Values estimated by a neural network for possibly hypothetical materials

TbPO4 (terbium orthophosphate) (P6_222)
functional: ML-DFT-r2SCAN
minimum lattice thermal conductivity: 1.3 W/(m K)

NaNi3Pt2Rh4W2 (I-4)
functional: ML-DFT-r2SCAN
remark: probably metallic, and in good metals electrons carry most of the heat
minimum lattice thermal conductivity: 0.9 W/(m K)

Y4B3AsIr2OsRh9 (P4/mmm)
functional: ML-DFT-r2SCAN
remark: probably metallic, and in good metals electrons carry most of the heat
minimum lattice thermal conductivity: 1.0 W/(m K)

Y2V3Si5 (C2/c)
functional: ML-DFT-r2SCAN
remark: probably metallic, and in good metals electrons carry most of the heat
minimum lattice thermal conductivity: 1.4 W/(m K)